A fitted model's guesses for known or invented materials (not first-principles results)

| formula | symmetry | theory | resistivity ρ at 300 K [μΩ·cm] |
|---|---|---|---|
| Al4NbN5 | Immm | ML-r²SCAN | 44.0 |
| Co2VSn | Fm-3m | ML-PBEsol | 93 |
| Au$_3$GeSb | C2/m | ML-r²SCAN | 37.8 |
| Cu$_{13}$Ga$_2$ | C2/m | ML-PBEsol + SOC | 4.30 |
| Sc5In3 | P63/mcm | ML-PBEsol + SOC | 164 |
| Ti7Be2CrB4 | I41md | ML-r²SCAN | 48 |
| BaCu$_3$MnN$_3$ | P$\bar{6}$m2 | ML-r²SCAN | 54 |
| Ni2Rh | Cmcm | ML-PBEsol | 5.9 |
| cobalt ditelluride (CoTe$_2$) | C2/m | ML-r²SCAN | 35.0 |
| L21 Au$_2$HfIn | - | ML-PBEsol + SOC | 20.8 |
| NiPt$_3$Ge$_4$ | Pm | ML-PBEsol | 23.0 |
| Sr$_2$ZnN | Cmcm | ML-r²SCAN | 75 |
| Mn5Zn5Cd4O10 | Cmmm | ML-r²SCAN | 42.8 |
| CaPdSn | Imm2 | ML-PBEsol + SOC | 35.4 |
| Pt$_5$Te$_4$ | P2$_1$/c | ML-PBEsol | 20.0 |
| Sr$_8$Zn$_3$Ag$_3$SnGe$_8$ | I$\bar{4}$m2 | ML-PBEsol | 55 |